an ML model of the study of adsorption in HSE06 (starting from r2SCAN's structures) gives a (100)-oriented surface of N₃₂Sc₁₅Ti₁₆ in P4̄m2 an E_ad of O using HSE06 of -0.21 eV. ML-RPBE gives a (110)-oriented surface of GaLa₃O₆ in Cmc2₁ an E_ad of O using RPBE of 2.01 eV. ML-r2SCAN gives the (0001) surface of Tl4V4O13 in R3m a H adsorption energy (r2SCAN) of -1.01 eV. ML-RPBE gives a (001)-oriented surface of ordered Ta₀.₅Nb₀.₅Se₃ in Pm an E_ad of C using RPBE of 4.22 eV. ML-RPBE gives a (112̄0)-oriented surface of NiPd₃RuSn₁₂Te₄W₃ in P3m1 a *CO adsorption energy ΔE from RPBE of -1.40 eV. ML-RPBE predicts that a (010)-oriented surface of BeCdTe₂ in Pna2₁ has an E_ad of H using RPBE of 1.47 eV. an ML model of the study of adsorption in HSE06 (starting from r2SCAN's structures) gives the (311) surface of Rh3In in Cmcm an E_ad of H using HSE06 of -0.76 eV. ML-RPBE gives a (0001)-oriented surface of Cs₂PdRh₂ in R3̄m an E_ad of H using RPBE of -0.07 eV. ML-RPBE predicts that a (001)-oriented surface of AlSbV₂ in P4/nmm has a *NH adsorption energy ΔE from RPBE of 0.56 eV. ML-RPBE gives a (010)-oriented surface of Al₁₁BaLaPdPt₂ in Imma an E_ad of H using RPBE of -0.39 eV. an ML model of the study of adsorption in HSE06+D4 (starting from r2SCAN's structures) predicts that a (201̄)-oriented surface of BiC₃Pd₅ in C2 has an adsorption energy ΔE_O calculated with HSE06+D4 of 0.96 eV. ML-BEEF-vdW, on RPBE's structures predicts that the (130) surface of LaRhGe2 in Cmcm has a CO adsorption energy (BEEF-vdW) of -1.24 eV. ML-RPBE predicts that the (110) surface of LaPrTi2O7 in Cmc21 has an E_ad of H using RPBE of 0.61 eV. ML-r2SCAN gives a (110)-oriented surface of Ge₂₃Re₄ScSn₃ in P4₂/mnm a S adsorption energy (r2SCAN) of -1.33 eV. ML-r2SCAN gives a (101̄0)-oriented surface of BaCu₃Rh₂ in P6/mmm a H adsorption energy (r2SCAN) of -0.69 eV. ML-RPBE gives a (010)-oriented surface of Ni₂ScY₂ in Cmmm an E_ad of O using RPBE of -2.81 eV. ML-RPBE predicts that a (100)-oriented surface of O₄PdSb₂ in P4/ncc has an E_ad of H using RPBE of 0.24 eV. ML-RPBE predicts that the (100) surface of TaC in Fm-3m has an E_ad of O using RPBE of -0.34 eV. ML-RPBE gives a (211)-oriented surface of Ge₂Pt₂Tb in P4/nmm an E_ad of C using RPBE of 3.14 eV. ML-RPBE predicts that a (102)-oriented surface of CdPPd₅ in P4/mmm has an E_ad of O using RPBE of 0.94 eV. ML-r2SCAN predicts that a (001)-oriented surface of CuNi₂Te in P4mm has a H adsorption energy (r2SCAN) of 0.16 eV. an ML model of the study of adsorption in HSE06+D4 (starting from r2SCAN's structures) gives the (01-1) surface of Ca8Al3 in P-1 an adsorption energy ΔE_S calculated with HSE06+D4 of -3.48 eV. ML-r2SCAN predicts that a (001)-oriented surface of Ag₂LiZr in P4/nmm has an energy of adsorption of CO (r²SCAN meta-GGA) of -0.87 eV. ML-RPBE predicts that a (001)-oriented surface of ordered NaAlTe₀.₅S₁.₅ in C2 has an E_ad of H using RPBE of 0.72 eV.